Estimates for ideal, clean interfaces

* tetragonal InBi (001) on cubic YH2 (110): ML-predicted r²SCAN+rVV10 W_sep 1.2 J m⁻²
* cubic KCl (110) on orthorhombic YScO3 (100): ML-predicted r²SCAN+rVV10 W_sep 0.65 J m⁻²
* orthorhombic Ir3Si4 (100) on orthorhombic Cr3C2 (001): ML-predicted r²SCAN+rVV10 W_sep 4.01 J m⁻²
* hexagonal Cr2AlC (0001) on cubic ZnRh2O4 (100): ML-predicted r²SCAN+rVV10 (remark: this method failed a lab check: work of separation) W_sep 4.62 J m⁻²
* Fm-3m Al(100) on P6/mmm TiB2(0001): ML-predicted r²SCAN+rVV10 W_sep 4.4 J m⁻²
* cubic Ir2P (110) on cubic TiRu (110): ML-predicted r²SCAN+rVV10 W_sep 4.77 J m⁻²
* Tl(0001) on B-ended Ta2B(001) (CuAl2 structure): ML-predicted r²SCAN+rVV10 (remark: this method has passed no lab check, and failed one on pairs that react) W_sep 1.62 J m⁻²
* tetragonal Ti5Se4 (100) on tetragonal NbGa3 (001): ML-predicted r²SCAN+rVV10 W_sep 1.17 J m⁻²
* cubic LiAlSi (100) on monoclinic Ga2O3 (100): ML-predicted r²SCAN+rVV10 W_sep 1.08 J m⁻²
* rhombohedral Bi (01-12) on cubic LaPt2 (110): ML-predicted r²SCAN+rVV10 W_sep 1.8 J m⁻²
* orthorhombic Ag3PS4 (010) on cubic KF (100): ML-predicted r²SCAN+rVV10 W_sep 0.23 J m⁻²
* orthorhombic BiTaO4 (010) on orthorhombic BiNbO4 (100): ML-predicted r²SCAN+rVV10 W_sep 0.54 J m⁻²
* cubic Cs2PbCl6 (110) on cubic RbI (110): ML-predicted r²SCAN+rVV10 W_sep 0.28 J m⁻²
* cubic CuS2 (110) on tetragonal MnF2 (100): ML-predicted r²SCAN+rVV10 (remark: this method failed a lab check: work of separation) W_sep 0.48 J m⁻²
* trigonal HfTe2 (0001) on orthorhombic Cs2S3 (110): ML-predicted r²SCAN+rVV10 (remark: this method failed a lab check: work of separation) W_sep 0.26 J m⁻²
* P42/nmc ZrO2(100) on R-3m B6P(10-11): ML-predicted r²SCAN+rVV10 W_sep 1.79 J m⁻²
* Pm-3m LaCd(110) on Fm-3m Ir2P(110): ML-predicted r²SCAN+rVV10 W_sep 3.73 J m⁻²
* orthorhombic Cu3Al (021) on hexagonal Tm (0001): ML-predicted r²SCAN+rVV10 W_sep 3.18 J m⁻²
* tetragonal SrHCl (001) on tetragonal GeO2 (100): ML-predicted r²SCAN+rVV10 W_sep 0.27 J m⁻²
* Pnma BaCO3(001) on R-3m Ba3Nb2O8(01-12): ML-predicted r²SCAN+rVV10 W_sep 0.71 J m⁻²
* cubic TiIr3 (100) on cubic ZrRh3 (100): ML-predicted r²SCAN+rVV10 W_sep 6.6 J m⁻²
* Ca (001)/LiAlO2 (100) (γ-LiAlO2 type): ML-predicted r²SCAN+rVV10 (remark: this method failed a lab check: a work of adhesion's change between two substrates) W_sep 0.49 J m⁻²
* Cu3Au (111)/HfGeO4 (001) (scheelite type): ML-predicted r²SCAN+rVV10 (remark: this method failed a lab check: a work of adhesion's change between two substrates) W_sep 0.76 J m⁻²
* cubic HfMo2 (111) on hexagonal Mo2GaC (0001): ML-predicted r²SCAN+rVV10 W_sep 6.39 J m⁻²
* Pd (111)/InTaO4 (−111) (wolframite type): ML-predicted r²SCAN+rVV10 (remark: this method failed a lab check: a work of adhesion's change between two substrates) W_sep 1.26 J m⁻²
* tetragonal Zr3GeO8 (001) on orthorhombic Ca2Sn (100): ML-predicted r²SCAN+rVV10 W_sep 1.16 J m⁻²
* rhombohedral PtCoO2 (0001) on tetragonal CdSnAs2 (110): ML-predicted r²SCAN+rVV10 (remark: this method failed a lab check: work of separation) W_sep 3.64 J m⁻²
* Pt(111) on W-ended WC(0001) (tungsten carbide structure): ML-predicted r²SCAN+rVV10 (remark: this method has passed no lab check, and failed one on pairs that react) W_sep 5.69 J m⁻²
* cubic ZrMo2 (111) on orthorhombic ScGe (010): ML-predicted r²SCAN+rVV10 W_sep 3.45 J m⁻²
* cubic Cu3Au (110) on cubic BaF2 (110): ML-predicted r²SCAN+rVV10 (remark: this method failed a lab check: work of separation) W_sep 0.55 J m⁻²
* P4/mbm Mo3B2(201) on P4/mbm V3B2(100): ML-predicted r²SCAN+rVV10 W_sep 5 J m⁻²
* cubic MgAg (100) on cubic Mg2Si (110): ML-predicted r²SCAN+rVV10 (remark: this method failed a lab check: work of separation) W_sep 1.57 J m⁻²